Neural-network predictions.

Task: estimate the ML-r2SCAN+rVV10 result for K2GeOSe2 [C2/m].
Answer: hole effective mass m_h* 2.04 m₀

Task: estimate the ML-r2SCAN+rVV10, without spin-orbit coupling, averaged at 300 K, over all directions result for Zn2O3H3Cl [P21/c].
Answer: mean hole effective mass m_h* 3.12 m₀

Q: What does ML-r2SCAN+rVV10 give for CoB12S11O54 [P1]?
A: The hole effective mass m_h* is 15.6 m₀.

Task: estimate the ML-r2SCAN+rVV10 result for NiRbCs4Sb2 [R-3m].
Answer: hole effective mass m_h* 4.0 m₀

Task: estimate the ML-r2SCAN+rVV10 result for Ba3TeSeS [P-1].
Answer: hole effective mass m_h* 0.99 m₀

Task: estimate the ML-r2SCAN+U result for Cs5MgRe3O16 [P-1].
Answer: hole effective mass m_h* 39 m₀

Task: estimate the ML-r²SCAN result for UCa2K2O6 [C2/m].
Answer: hole effective mass m_h* 5.0 m₀

Task: estimate the ML-r2SCAN+rVV10 result for C6H8CdN10O2 [Fdd2].
Answer: hole effective mass m_h* 12.2 m₀

Q: What does ML-r²SCAN give for MnTaN4 [P1]?
A: The hole effective mass m_h* is 1.89 m₀.

Q: What does ML-r²SCAN give for RhSrF6 [R-3m]?
A: The hole effective mass m_h* is 8.2 m₀.

Task: estimate the ML-r²SCAN result for SrAl2ThO6 [P4/mmm].
Answer: hole effective mass m_h* 1.42 m₀

Q: What does ML-r2SCAN+U give for CaBeTe6O14 [P-3]?
A: The hole effective mass m_h* is 2.97 m₀.

Task: estimate the ML-r2SCAN+rVV10 result for KTh3Cd4As7 [I-4m2].
Answer: hole effective mass m_h* 0.62 m₀

Task: estimate the ML-r2SCAN+rVV10 result for BaH12PbBr4N4 [Iba2].
Answer: hole effective mass m_h* 0.80 m₀

Q: What does ML-r2SCAN+rVV10 give for Si11H19Y3O3 [P1]?
A: The hole effective mass m_h* is 1.99 m₀.

Q: What does ML-r²SCAN give for In4Cr3ZnF23 [C2]?
A: The hole effective mass m_h* is 31.6 m₀.

Task: estimate the ML-r2SCAN+rVV10 result for Ge11H19ClN2Pd [P-1].
Answer: hole effective mass m_h* 2.56 m₀

Task: estimate the ML-r²SCAN result for WY2Ba3O9 [Immm].
Answer: hole effective mass m_h* 2.11 m₀

Task: estimate the ML-r²SCAN result for VCsTeS6 [Amm2].
Answer: hole effective mass m_h* 2.13 m₀

Task: estimate the ML-r2SCAN+rVV10 result for C8H12N2MnO4S [Pmc21].
Answer: hole effective mass m_h* 13.6 m₀

Q: What does ML-r²SCAN give for copper cobalt tin selenide [I-42m]?
A: The hole effective mass m_h* is 0.84 m₀.

Task: estimate the ML-r2SCAN+U result for Mo3Ni2Li2O12 [P-4].
Answer: hole effective mass m_h* 12.7 m₀

Q: What does ML-r2SCAN+rVV10 give for C6H18F4O2P2Sn [P21/c]?
A: The hole effective mass m_h* is 9.5 m₀.

Q: What does ML-r2SCAN+rVV10 give for CaMgAsH [P63mc]?
A: The hole effective mass m_h* is 0.77 m₀.

Task: estimate the ML-r²SCAN result for Mn2Li2OSe2 [P23].
Answer: hole effective mass m_h* 3.15 m₀

Q: What does ML-r2SCAN+rVV10 give for Cu2SiTe2Se [Cc]?
A: The hole effective mass m_h* is 0.43 m₀.

Q: What does ML-r2SCAN+rVV10 give for Ba2ZrOSe3 [Cc]?
A: The hole effective mass m_h* is 0.92 m₀.

Q: What does ML-r²SCAN give for Sr13O10Br6 [C2/c]?
A: The hole effective mass m_h* is 10.9 m₀.

Q: What does ML-r2SCAN+rVV10 give for Si14H10Br2In2N4 [C2/c]?
A: The hole effective mass m_h* is 1.49 m₀.

Q: What does ML-r2SCAN+U give for NaBaPO4 [Pnma]?
A: The hole effective mass m_h* is 4.0 m₀.

Q: What does ML-r2SCAN+rVV10 give for ZnSr2Te3 [Pnma]?
A: The hole effective mass m_h* is 0.71 m₀.

Task: estimate the ML-r2SCAN+rVV10, without spin-orbit coupling, averaged at 300 K, over all directions result for C5H7N3OS2 [P-1].
Answer: mean hole effective mass m_h* 5.9 m₀